Estimates from a network trained on simulations for possibly hypothetical materials

Formula, Symmetry, System, Method, Remark, Result
Mg2P2Se6, R-3, point defect N_Se, ML-r2SCAN+rVV10 with HSE06 band edges, further charges may be stable, E(0/-1) - E_VBM 0.51 eV
Pt3Au2Zn, P4/mmm, -, ML-r²SCAN, -, modulus of elasticity in shear 43.7 GPa
Ru2VGa, P4/mmm, (111)-oriented surface, ML-r²SCAN, -, electron work function 4.69 eV
NiIn2, Fddd, -, ML-r²SCAN, -, plasma frequency ωp 5.22 eV